These calculated values have been blurred a little, so none is exact

Formula; Symmetry; System; Theory; Remark; Result
monoclinic HfO2; P21/c; Ca on Hf's site next to a vacancy of O; approximate HSE06 hybrid DFT; at or just beyond a band edge in HSE06; E(-2/-3) - E_VBM 5.49 eV
β-Ga2O3; C2/m; N on O's site next to Zn on Ga's site; approximate HSE06 hybrid DFT; "N_O–Zn_Ga(+1) is lower with its parts further apart; N_O–Zn_Ga(+1) has rearranged away from the named sites; the host may rearrange around N_O–Zn_Ga(+1)"; E(+2/+1) - E_VBM 1.84 eV
diamond cubic elemental silicon; -; Ge–Se defect pair (Ge_{Si}–Se_{Si}); approximate HSE06 hybrid DFT; -; binding energy (neutral defects, positive means attraction) 0.55 eV
zinc-blende gallium(III) arsenide; -; diffusion of interstitial Sn, q=0; approximate HSE06 hybrid DFT; The lowest form's or the saddle's largest moves, in the smaller cell and then in HSE06, add up to over 0.8 Å, so HSE06's value is less sure; migration barrier in all three dimensions 1.28 eV
4H-carborundum; -; N–H defect pair (N_{C}–H_{i}); approximate HSE06 hybrid DFT; -; binding energy ((N_{C}–H_{i})•• from N_{C}• + H_{i}•, positive means attraction) -0.57 eV
wurtzite zinc(II) oxide; -; Cu–Na defect pair (Cu_{Zn}–Na_{Zn}); approximate HSE06 hybrid DFT; a level of Na_Zn may be missing; binding energy ((Cu_{Zn}–Na_{Zn})′ from Cu_{Zn}× + Na_{Zn}′, positive means attraction) -0.04 eV
indium gallium zinc oxide (InGaZnO4); P2/m, no. 10; Li–H defect pair (Li_{Zn}–H_{i}), atomically ordered alloy; approximate HSE06 hybrid DFT; -; binding energy ((Li_{Zn}–H_{i})• from Li_{Zn}× + H_{i}•, positive means attraction) 0.28 eV
wurtzite gallium(III) nitride; -; As–As defect pair (As_{N}–As_{N}); approximate HSE06 hybrid DFT; -; binding energy (neutral defects, positive means attraction) 0.21 eV
HfZrO4; Pc; Sc on Hf's site, an ordered alloy; approximate HSE06 hybrid DFT; -; E(0/-1) - E_VBM 0.9 eV
alpha-aluminium oxide; R-3c, no. 167; C–F defect pair (C_{Al}–F_{O}); approximate HSE06 hybrid DFT; C_Al–F_O can rearrange into a lower defect; E(+2/+1) - E_VBM 4.01 eV
baddeleyite (zirconium oxide); -; C–F defect pair (C_{O}–F_{O}); approximate HSE06 hybrid DFT; the host may rearrange around C_O(+4); binding energy ((C_{O}–F_{O})••••• from C_{O}•••• + F_{O}•, positive means attraction) -0.51 eV
zinc-blende CdTe; F-43m; In on Cd's site next to P on Te's site; approximate HSE06 hybrid DFT; -; binding energy (E_F = E_v + E_g/2, positive means attraction) 0.25 eV